# Values estimated by a neural network for possibly hypothetical materials (not simulated directly)

ML-r2SCAN with hybrid band edges predicts that an a-Al0.9Si0.1S1.33N0.15/Ge stack (remark: a learned potential made the glass; this method failed a lab check) has a conduction band offset (CBO, the insulator relative to the semiconductor) of 2.23 eV.
ML-r2SCAN+rVV10 with HSE06 band edges gives the tetragonal MoSi2(001)/α-Li3N(10-10) interface (remark: this method failed a lab check) a φBn of 0.50 eV.